Estimated by a model fitted to DFT

ML-predicted HSE06 run on 4H-SiC in P63mc, nearest-neighbor pair of N substituting for Si and Mg substituting for Si finished: equilibrium binding energy at the valence band's top = 0.69 eV
ML-estimated HSE06 run on θ-Al2O3, Si on Al's site next to Zr on Al's site finished: stabilization energy of the pair in Si_Al(0) + Zr_Al(-1) → Si_Al–Zr_Al(-1) = 1.07 eV
estimated HSE06 run on monoclinic HfO2 in P21/c, nearest-neighbor pair of W replacing a Hf atom and Be at a Hf site finished: binding energy (positive if they attract) (between neutral defects) = 4.89 eV
ML-predicted HSE06 run on c-Si, single Ag atom replacing Si and an interstitial Na atom side by side finished: equilibrium binding energy at the conduction band's bottom = 1.14 eV